P63/mmc Ti3SiC2(0001) on R-3m Bi(0001), fit 2
functional: ML-r²SCAN+rVV10
remark: this method failed a lab check
work per unit area to separate the interface into two free surfaces: 1.99 J m⁻²

Fm-3m YSb(100) on C2/c Ta2O5(100)
functional: ML-r²SCAN+rVV10
remark: this method failed a lab check
work per unit area to separate the interface into two free surfaces: 0.80 J m⁻²

PrHg (110) deposited on cubic GaN (110)
functional: ML-r²SCAN+rVV10
remark: this method failed a lab check
work per unit area to separate the interface into two free surfaces: 2.03 J m⁻²

Fm-3m NaCl(100) on P-4m2 InGaAs2(112) [zincblende (110)]
functional: ML-r²SCAN+rVV10
remark: this method failed a lab check
work per unit area to separate the interface into two free surfaces: 0.23 J m⁻²